These calculated values have been blurred a little, so none is exact

Compound & Space group & Case & Method & Remark & Result \\
\hline
monoclinic HfO2 & P21/c & Ca on Hf's site next to Sr on Hf's site & approximate HSE06 & the host may rearrange around Ca_Hf–Sr_Hf(-1); the host may rearrange around Ca_Hf–Sr_Hf(-2) & trap level Et − Ev (-1/-2) 1.46 eV \\
rocksalt ZrN & Fm-3m & vacancy-assisted diffusion of substitutional Ti on Zr sites & approximate r2SCAN & The lowest form has the vacancy as far from the guest as the definition allows, so they may repel, and be kept together only by the definition & ΔEm for 3D migration 4.13 eV \\
monoclinic ZrO2 & P21/c & substitutional F on the O site adjacent to substitutional Mg on the Zr site & approximate HSE06 & the host may rearrange around F_O–Mg_Zr(+1) & trap level Et − Ev (+1/-1) 1.48 eV \\
cubic MgO & Fm-3m & substitutional N on the O site adjacent to substitutional Na on the Mg site & approximate HSE06 & - & trap level Et − Ev (0/-1) 1.85 eV \\
4H-SiC & - & substitutional Al on the Si site adjacent to O at an interstitial site & approximate HSE06 & - & pair binding energy for neutral defects (positive means attraction) 1.5 eV \\
β-Si3N4 & - & substitutional Mg on the Si site adjacent to a Si-on-N antisite defect & approximate HSE06 & - & pair binding energy for Mg_Si^{-2} + Si_N^{+1} ⇌ (Mg_Si–Si_N)^{-1} (positive means attraction) 0.92 eV \\
diamond (C) & - & substitutional Sn adjacent to H at an interstitial site & approximate HSE06 & - & trap level Et − Ev (0/-1) 3.88 eV \\
BN & F-43m & La migration by the interstitial mechanism, zinc-blende, charge +3 & approximate r2SCAN & In r2SCAN a form with the displaced host atom further from the guest, or the host further rearranged, lies up to 1.0 eV below the lowest compact form & ΔEm for 3D migration 3.88 eV \\
2H-WSe2 & P63/mmc & substitutional Mo on the W site adjacent to substitutional O on the Se site & approximate HSE06 & - & pair binding energy for neutral defects (positive means attraction) -0.35 eV \\
sinoite (Si2N2O) & - & substitutional B on the Si site adjacent to substitutional P on the Si site & approximate HSE06 & - & trap depth Ec − Et (0/-2) 1.35 eV \\
zincblende GaAs & - & substitutional Be on the Ga site adjacent to a Ga-on-As antisite defect & approximate HSE06 & - & pair binding energy for Be_Ga^{-1} + Ga_As^{0} ⇌ (Be_Ga–Ga_As)^{-1} (positive means attraction) 0.52 eV \\
beta-Ga2O3 & C2/m & substitutional Hf on the Ga site adjacent to substitutional In on the Ga site & approximate HSE06 & - & pair binding energy for Hf_Ga^{+1} + In_Ga^{0} ⇌ (Hf_Ga–In_Ga)^{+1} (positive means attraction) -0.08 eV \\
wurtzite GaN & - & substitutional As on the N site adjacent to substitutional Mn on the Ga site & approximate HSE06 & - & pair binding energy for As_N^{0} + Mn_Ga^{-1} ⇌ (As_N–Mn_Ga)^{-1} (positive means attraction) 0.04 eV \\
corundum (Al2O3) & - & substitutional C on the Al site adjacent to substitutional Ti on the Al site & approximate HSE06 & C_Al–Ti_Al(-1) has rearranged away from the named sites; C_Al–Ti_Al(-3) has rearranged away from the named sites & trap level Et − Ev (-1/-3) 5.97 eV \\
zincblende Si0.5Ge0.5 & F-43m & substitutional P on the Si site adjacent to F at an interstitial site, ordered alloy & approximate HSE06 & P_Si(+1) can rearrange into a lower defect; F_i can rearrange into a lower defect & pair binding energy for neutral defects (positive means attraction) 1.11 eV \\
α-quartz SiO2 & - & substitutional C on the O site adjacent to Cu at an interstitial site & approximate HSE06 & C_O–Cu_i(+3) may not be converged; the host may rearrange around C_O–Cu_i(+3) & pair binding energy for p-type limit, EF = Ev (positive means attraction) -2.72 eV \\
zincite (ZnO) & - & substitutional In on the Zn site adjacent to substitutional Na on the Zn site & approximate HSE06 & a level of Na_Zn may be missing & pair binding energy for n-type limit, EF = Ec (positive means attraction) 0.61 eV \\
fcc Rh & Fm-3m & vacancy-assisted diffusion of substitutional Ni on Rh sites & approximate r2SCAN & - & ΔEm for 3D migration 1.23 eV \\
monoclinic ordered Hf0.5Zr0.5O2 & Pc & substitutional Al on the Zr site adjacent to an O monovacancy, ordered alloy & approximate HSE06 & the host may rearrange around Al_Zr(+1) & pair binding energy for Fermi level at the host's own trapped hole's level (positive means attraction) 1.01 eV \\
diamond cubic Si & Fd-3m & Ge on Si's site next to interstitial Cl & approximate HSE06 & - & pair binding energy for Ge_Si^{0} + Cl_i^{+1} ⇌ (Ge_Si–Cl_i)^{+1} (positive means attraction) -0.02 eV \\
Cu & Fm-3m & Ge migration by the vacancy mechanism, fcc, on Cu's site, paired with a vacancy of Cu & approximate r2SCAN & - & ΔEm for 3D migration 0.8 eV \\
HfSiO4 & I41/amd & vacancy of Hf next to a vacancy of O & approximate HSE06 & the host may rearrange around v_Hf–v_O(+2) & pair binding energy for V_Hf^{0} + V_O^{+2} ⇌ (V_Hf–V_O)^{+2} (positive means attraction) 1.96 eV \\
Y3Al5O12 & Ia-3d & Na migration by the interstitial mechanism, garnet, charge +1 & approximate r2SCAN & - & E_mig along [1 -1 1] 0.27 eV \\
zincblende GaSb & - & substitutional Si on the Sb site adjacent to a Ga monovacancy & approximate HSE06 & Si_Sb–v_Ga can rearrange into a lower defect & pair binding energy for EF = Ev + Eg/2 (positive means attraction) -0.36 eV \\